Machine-learning estimates, not calculations

Calculations on Im-3m Nb(110) on P63/mmc Ti3Al(20-21) with surrogate r²SCAN+rVV10 yield a work of separation (WoS) of 4 J/m^2.

With surrogate r²SCAN+rVV10, we obtain for Re(0001) on BaO-ended BaTiO₃(001) (cubic perovskite type) (remark: this method failed a lab check: a work of adhesion's change between two substrates) an interfacial cleavage energy of 0.77 J/m^2.

Calculations on InGaN₂(010) [wurtzite (10-10)] covered by Pd₂Si(0001) with surrogate r²SCAN+rVV10 (remark: this method failed a lab check: work of separation) yield a work of separation (WoS) of 2.71 J/m^2.

With surrogate r²SCAN+rVV10, we obtain for P6/mmm BaAg5(11-21) on I4/mmm VNi3(001) a work of separation (WoS) of 2.52 J/m^2.

With surrogate r²SCAN+rVV10, we obtain for P6/mmm TiB2(0001) on R-3m B6As(0001) (remark: this method failed a lab check: work of separation) a work of separation (WoS) of 5.59 J/m^2.

Calculations on PtSi(101) covered by Al(100) with surrogate r²SCAN+rVV10 yield a work of separation (WoS) of 2.58 J/m^2.

Calculations on AlSb(111)A covered by Na₃P(0001) with surrogate r²SCAN+rVV10 yield a work of separation (WoS) of 1.02 J/m^2.

Calculations on Co₂MnAl(100) covered by HfH₂(101) with surrogate r²SCAN+rVV10 yield a work of separation (WoS) of 3.38 J/m^2.

Calculations on TiN(100) covered by Hf₂Si(101) with surrogate r²SCAN+rVV10 yield a work of separation (WoS) of 2.02 J/m^2.

With surrogate r²SCAN+rVV10, we obtain for Ce(111) on YF₃(010) (β-YF3 type) (remark: this method failed a lab check: a work of adhesion's change between two substrates) an interfacial cleavage energy of 0.74 J/m^2.

With surrogate r²SCAN+rVV10, we obtain for Ca₂Si(011) covered by Pa(101) (remark: this method failed a lab check: work of separation) a work of separation (WoS) of 1.72 J/m^2.

Calculations on Pbam Ru5Si3(110) on Fm-3m Li2S(110) with surrogate r²SCAN+rVV10 (remark: this method failed a lab check: work of separation) yield a work of separation (WoS) of 1.66 J/m^2.

Calculations on Cu(001) on WB(110) (α-MoB structure) with surrogate r²SCAN+rVV10 (remark: this method has passed no lab check, and failed one on pairs that react) yield an interfacial cleavage energy of 3.21 J/m^2.

With surrogate r²SCAN+rVV10, we obtain for Fm-3m TiC(100) on Pm-3m Ni3Si(100) a work of separation (WoS) of 3.88 J/m^2.

Calculations on SiS₂(100) covered by Ru(0001) with surrogate r²SCAN+rVV10 (remark: this method failed a lab check: work of separation) yield a work of separation (WoS) of 2.07 J/m^2.

Calculations on ZnSe(111)B covered by Ni₃N(0001) with surrogate r²SCAN+rVV10 (remark: this method failed a lab check: work of separation) yield a work of separation (WoS) of 2.07 J/m^2.

Calculations on Mg₂PN₃(100) covered by AgScO₂(0001) with surrogate r²SCAN+rVV10 yield a work of separation (WoS) of 1.74 J/m^2.

Calculations on Im-3m Ta(110) on Pnma Ir2Si(100) with surrogate r²SCAN+rVV10 yield a work of separation (WoS) of 5.7 J/m^2.

Calculations on PbSe(111) covered by TiAl(001) with surrogate r²SCAN+rVV10 (remark: this method failed a lab check: work of separation) yield a work of separation (WoS) of 3.19 J/m^2.

Calculations on GaP(110) covered by ZnTe(110) with surrogate r²SCAN+rVV10 yield a work of separation (WoS) of 0.47 J/m^2.

Calculations on Be(0001) on Li₃PO₄(010) (lithiophosphate type) with surrogate r²SCAN+rVV10 (remark: this method failed a lab check: a work of adhesion's change between two substrates) yield an interfacial cleavage energy of 0.66 J/m^2.

Calculations on Fm-3m SnTe(110) on Immm Sr2PdO3(001) with surrogate r²SCAN+rVV10 yield a work of separation (WoS) of 0.44 J/m^2.

With surrogate r²SCAN+rVV10, we obtain for Fm-3m Ca(110) on Fd-3m LiGa(111) a work of separation (WoS) of 1.28 J/m^2.

Calculations on P21/m Nb2Se3(10-1) on R-3m BaGeF6(10-10) with surrogate r²SCAN+rVV10 (remark: this method failed a lab check: work of separation) yield a work of separation (WoS) of 0.31 J/m^2.

With surrogate r²SCAN+rVV10, we obtain for P63/mmc Be(0001) on I4/m Nb5Se4(110) a work of separation (WoS) of 1.39 J/m^2.

Calculations on Fm-3m Cu(111) on Immm Na2PtO2(010) with surrogate r²SCAN+rVV10 (remark: this method failed a lab check: work of separation) yield a work of separation (WoS) of 1.36 J/m^2.

Calculations on monoclinic HfO₂(111̄) covered by YNiBi(100) with surrogate r²SCAN+rVV10 yield a work of separation (WoS) of 1.34 J/m^2.

With surrogate r²SCAN+rVV10, we obtain for Pt₃Ge₂(101) covered by Ga(100) a work of separation (WoS) of 2.02 J/m^2.

With surrogate r²SCAN+rVV10, we obtain for P4/mmm SrNb4O6(001) on R-3m KDyS2(10-14) (remark: this method failed a lab check: work of separation) a work of separation (WoS) of 1.28 J/m^2.

Calculations on LuRh₂(110) covered by Pd₇Se₂(001) with surrogate r²SCAN+rVV10 yield a work of separation (WoS) of 3.42 J/m^2.

With surrogate r²SCAN+rVV10, we obtain for Pnma Pt3Ge2(100) on I4/mmm K2HgO2(110) (remark: this method failed a lab check: work of separation) a work of separation (WoS) of 1 J/m^2.

With surrogate r²SCAN+rVV10, we obtain for Ga(010) on YAlO₃(100) (orthorhombic perovskite type) (remark: this method failed a lab check: a work of adhesion's change between two substrates) an interfacial cleavage energy of 0.93 J/m^2.